Machine-learning estimates, not calculations

- quartz (SiO₂) (P3₂21), B–As defect pair (B_Si–As_Si): surrogate HSE06 binding energy of the complex ((As_Si-B_Si)⁰ formed from As_Si⁺ + B_Si⁻, energy released on pairing) 1.44 eV
- β-Ga₂O₃ (C2/m), H–F defect pair (Hᵢ–Fᵢ): surrogate HSE06 binding energy of the complex ((Fᵢ-Hᵢ)⁺ formed from Fᵢ⁰ + Hᵢ⁺, energy released on pairing) 0.29 eV
- monoclinic HfO2 (P21/c), S on O's site next to interstitial K: ML-estimated HSE06 binding energy of the complex ((S_O-Kᵢ)⁻ formed from S_O⁰ + Kᵢ⁻, energy released on pairing) 0.51 eV
- wurtzite AlN (P63mc), vacancy of N next to interstitial Mn: ML-HSE06 binding energy of the complex (neutral pair from neutral constituents, energy released on pairing) 2.18 eV
- 3C-SiC (F-43m), vacancy of C next to interstitial Co: estimated HSE06 binding energy of the complex ((V_C-Coᵢ)⁰ formed from V_C⁰ + Coᵢ⁺ + e⁻, energy released on pairing) 2.05 eV
- orthorhombic Si₂N₂O, Pt hopping between interstitial positions, doubly positive: ML-predicted r²SCAN migration barrier 0.97 eV
- hexagonal BN, Co hopping between interstitial positions, net charge 0: ML-estimated HSE06 migration barrier 0.12 eV
- ordered Hf₀.₅Zr₀.₅O₂ (Pc), Fe–Al defect pair (Feᵢ–Al_Hf), long-range-ordered alloy: estimated HSE06 (remark: shallow levels aren't counted) donor ionization energy (+/0) 2.7 eV
- GaP (F-43m), Pd migration by the interstitial mechanism, zinc-blende, charge +2: estimated r²SCAN migration barrier 0.93 eV
- zircon-type HfSiO₄, vacancy–C defect pair (V_Hf–C_O): surrogate HSE06 binding energy of the complex ((C_O-V_Hf)⁶⁻ formed from C_O²⁻ + V_Hf⁴⁻, energy released on pairing) -2.15 eV
- zincblende ZnTe, diffusion of the Sr_Zn-V_Zn complex, doubly negative: ML-r²SCAN migration barrier 1.67 eV
- monoclinic ZrO2 (P21/c), Sc on Zr's site next to interstitial Li: ML-estimated HSE06 binding energy of the complex (neutral pair from neutral constituents, energy released on pairing) 4.96 eV
- CuAu-I ordered InGaAs2 (P-4m2), B on In's site next to Ni on In's site, an ordered alloy: ML-predicted HSE06 binding energy of the complex ((B_In-Ni_In)⁻ formed from B_In⁰ + Ni_In⁻, energy released on pairing) -0.1 eV
- c-Si, O–Nb defect pair (Oᵢ–Nb_Si): surrogate HSE06 (remark: shallow levels aren't counted) (+/0) CTL above the VBM 1.06 eV
- C (Fd3̄m), Zn–Si defect pair (Zn_C–Si_C): ML-estimated HSE06 binding energy of the complex (EF at midgap, energy released on pairing) 0.83 eV
- hexagonal La₂O₃, Co hopping between interstitial positions, doubly positive: ML-predicted HSE06 migration barrier 1.08 eV
- zincblende GaAs (F4̄3m), Sn–In defect pair (Sn_Ga–In_Ga): estimated HSE06 binding energy of the complex (neutral pair from neutral constituents, energy released on pairing) -0.02 eV
- Ge (Fd-3m), Si migration by the vacancy mechanism, diamond-cubic, on Ge's site, paired with a vacancy of Ge, charge -1: ML-estimated HSE06 migration barrier 1.17 eV
- hexagonal GaN, K–La defect pair (Kᵢ–La_Ga): estimated HSE06 binding energy of the complex (EF at midgap, energy released on pairing) 0.17 eV
- zinc-blende ZnSe (F-43m), F on Se's site next to interstitial H: estimated HSE06 (remark: shallow levels aren't counted) (2+/0) CTL above the VBM 1.06 eV
- alpha-quartz GeO2 (P3121), N on O's site next to interstitial F: ML-estimated HSE06 binding energy of the complex (EF at the CBM, energy released on pairing) -0.71 eV
- ZnO (P63mc), Ru migration by the interstitial mechanism, wurtzite, charge 0: ML-HSE06 migration barrier 1.14 eV
- zincblende InP, Co–Ga defect pair (Coᵢ–Ga_In): estimated HSE06 (remark: shallow levels aren't counted) (2+/+) CTL below the CBM 1.05 eV
- rocksalt MgO, Ga hopping between interstitial positions, singly negative: ML-r²SCAN migration barrier 0.79 eV
- θ-Al2O3 (C2/m), Cu on Al's site next to interstitial N: ML-predicted HSE06 binding energy of the complex ((Cu_Al-Nᵢ)²⁺ formed from Cu_Al⁰ + Nᵢ²⁺, energy released on pairing) 0.87 eV
- rutile TiO₂, Ta–Ca defect pair (Ta_Ti–Ca_Ti): ML-estimated HSE06 binding energy of the complex (neutral pair from neutral constituents, energy released on pairing) 2.65 eV
- α-BeO, Ni–B defect pair (Niᵢ–B_Be): ML-HSE06 binding energy of the complex ((B_Be-Niᵢ)⁻ formed from B_Be⁻ + Niᵢ⁰, energy released on pairing) 1.86 eV
- beta-Si₃N₄, C–Sr defect pair (Cᵢ–Sr_Si): ML-predicted HSE06 (remark: shallow levels aren't counted) (2-/4-) CTL below the CBM 0.88 eV